ML estimates for possibly hypothetical materials (not simulated directly):

Calculations on P-3m1 CaCd2As2(0001) on R-3m RbYS2(0001) with ML-r2SCAN+rVV10 with HSE06 band edges yield a barrier height for holes going from the film to the substrate of -0.27 eV.
Calculations on the tetragonal LaCuOSe(102)/trigonal Ge$_{2}$As$_{2}$Te$_{5}$(0001) interface with ML-r2SCAN+rVV10 with HSE06 band edges yield a barrier height for holes going from the film to the substrate of 0.02 eV.
With ML-r2SCAN+rVV10 with HSE06 band edges, we obtain for the cubic SrSe(100)/tetragonal CdZnTe$_{2}$(112) [zincblende (110)] interface a barrier height for holes going from the film to the substrate of -0.73 eV.
Calculations on the NaCl-type NdN(100)/cubic GaN(110) interface with ML-r2SCAN+rVV10 with HSE06 band edges (remark: 4f levels left out) yield a barrier height for holes going from the film to the substrate of 1.26 eV.
Calculations on the rhombohedral Bi$_{2}$Te$_{3}$(0001)/orthorhombic CsPbBr$_{3}$(010) interface with ML-r2SCAN+rVV10 with HSE06 band edges yield a barrier height for holes going from the film to the substrate of 0.17 eV.
With ML-r2SCAN+rVV10 with HSE06 band edges, we obtain for P42/nmc ZrO2(101) on F-43m CdTe(111)B a barrier height for holes going from the film to the substrate of -3.20 eV.
With ML-r2SCAN+rVV10 with HSE06 band edges, we obtain for the cubic Sc$_{2}$O$_{3}$(100)/orthorhombic InI(111) interface a barrier height for holes going from the film to the substrate of -3.14 eV.
With ML-r2SCAN+rVV10 with HSE06 band edges, we obtain for Pnnm OsSb2(010) on Cmce Bi2TeO6(010) a barrier height for holes going from the film to the substrate of 1.82 eV.
With ML-r2SCAN+rVV10 with HSE06 band edges, we obtain for the orthorhombic Sr$_{2}$PdO$_{3}$(101)/rhombohedral BaTiO$_{3}$(11$\bar{2}$0) interface a barrier height for holes going from the film to the substrate of 2.04 eV.
Calculations on P21 HfZrO4(001) [ferroelectric hafnia (100)] on R3m MoS2(0001), fit 2 with ML-r2SCAN+rVV10 with HSE06 band edges yield a barrier height for holes going from the film to the substrate of -2.91 eV.
With ML-r2SCAN+rVV10 with HSE06 band edges, we obtain for the cubic BaZrO$_{3}$(100)/monoclinic HfS$_{3}$(001) interface a barrier height for holes going from the film to the substrate of 0.57 eV.
With ML-r2SCAN+rVV10 with HSE06 band edges, we obtain for Fm-3m Rb2O(100) on Fm-3m TiO2(110) a barrier height for holes going from the film to the substrate of 2.17 eV.
With ML-r2SCAN+rVV10 with HSE06 band edges, we obtain for the CaFe2O4-type SrY$_{2}$O$_{4}$(100)/zircon-type NbBO$_{4}$(110) interface a barrier height for holes going from the film to the substrate of 2.26 eV.
With ML-r2SCAN+rVV10 with HSE06 band edges, we obtain for the antifluorite Na$_{2}$O(111)/trigonal La$_{2}$O$_{3}$(0001) interface a barrier height for holes going from the film to the substrate of 1.13 eV.
With ML-r2SCAN+rVV10 with HSE06 band edges, we obtain for the trigonal CaMg$_{2}$Bi$_{2}$(0001)/monazite-type LaVO$_{4}$(001) interface, lattice match 2 a barrier height for holes going from the film to the substrate of 5.01 eV.
With ML-r2SCAN+rVV10 with HSE06 band edges, we obtain for the tetragonal Sr$_{4}$As$_{2}$O(001)/cubic K$_{2}$SnCl$_{6}$(110) interface a barrier height for holes going from the film to the substrate of 3.26 eV.
Calculations on the trigonal Pr$_{2}$O$_{2}$Se(0001)/orthorhombic FeSe$_{2}$(001) interface with ML-r2SCAN+rVV10 with HSE06 band edges (remark: 4f levels left out) yield a barrier height for holes going from the film to the substrate of -0.45 eV.
Calculations on Pa-3 FeS2(100) on F-43m GaP(100), fit 2 with ML-r2SCAN+rVV10 with HSE06 band edges yield a barrier height for holes going from the film to the substrate of -0.88 eV.
Calculations on the monoclinic Ga$_{2}$Se$_{3}$(010)/cubic SiC$_{2}$N$_{4}$(110) interface with ML-r2SCAN+rVV10 with HSE06 band edges yield a barrier height for holes going from the film to the substrate of 1.55 eV.
Calculations on the tetragonal BaWO$_{4}$(001)/hexagonal CdS(10$\bar{1}$0) interface with ML-r2SCAN+rVV10 with HSE06 band edges yield a barrier height for holes going from the film to the substrate of -2.07 eV.
With ML-r2SCAN+rVV10 with HSE06 band edges, we obtain for the tetragonal SnO$_{2}$(100)/rhombohedral KNdTe$_{2}$(10$\bar{1}$4) interface (remark: 4f levels left out) a barrier height for holes going from the film to the substrate of -3.03 eV.
With ML-r2SCAN+rVV10 with HSE06 band edges, we obtain for Pm-3m ScF3(100) on P21/m Zn3Mo2O9(001) a barrier height for holes going from the film to the substrate of -2.85 eV.
Calculations on the orthorhombic LaGaO$_{3}$(100)/SiO$_{2}$(101) [P4$_{1}$2$_{1}$2] interface with ML-r2SCAN+rVV10 with HSE06 band edges yield a barrier height for holes going from the film to the substrate of 1.49 eV.
Calculations on P63/m Ca5P3O12F(0001) on I-42d MgGeAs2(110) with ML-r2SCAN+rVV10 with HSE06 band edges yield a barrier height for holes going from the film to the substrate of -3.42 eV.
With ML-r2SCAN+rVV10 with HSE06 band edges, we obtain for the SiO$_{2}$(100) [P4$_{1}$2$_{1}$2]/trigonal SiO$_{2}$(01$\bar{1}$1) interface a barrier height for holes going from the film to the substrate of 0.12 eV.
With ML-r2SCAN+rVV10 with HSE06 band edges, we obtain for R3m MoS2(0001) on F-43m ScAuSn(110) a barrier height for holes going from the film to the substrate of -0.98 eV.
With ML-r2SCAN+rVV10 with HSE06 band edges, we obtain for the cubic KBr(110)/orthorhombic perovskite YScO$_{3}$(001) interface, lattice match 2 a barrier height for holes going from the film to the substrate of -1.17 eV.
Calculations on the trigonal SnSe$_{2}$(0001)/rhombohedral KErS$_{2}$(0001) interface with ML-r2SCAN+rVV10 with HSE06 band edges (remark: 4f levels left out) yield a barrier height for holes going from the film to the substrate of -0.85 eV.
Calculations on the cubic Lu$_{2}$Ti$_{2}$O$_{7}$(100)/cubic SrTiO$_{3}$(100) interface, lattice match 3 with ML-r2SCAN+rVV10 with HSE06 band edges yield a barrier height for holes going from the film to the substrate of -0.28 eV.
With ML-r2SCAN+rVV10 with HSE06 band edges, we obtain for P-3m1 CaCd2Sb2(10-11) on I4/mmm Ba4Sb2O(001) a barrier height for holes going from the film to the substrate of 0.45 eV.
With ML-r2SCAN+rVV10 with HSE06 band edges, we obtain for the hexagonal WS$_{2}$(0001)/cubic ZnGa$_{2}$O$_{4}$(110) interface a barrier height for holes going from the film to the substrate of 2.85 eV.
With ML-r2SCAN+rVV10 with HSE06 band edges, we obtain for the monoclinic BiO$_{2}$(111)/t-HfO$_{2}$(001) interface, lattice match 2 a barrier height for holes going from the film to the substrate of 0.35 eV.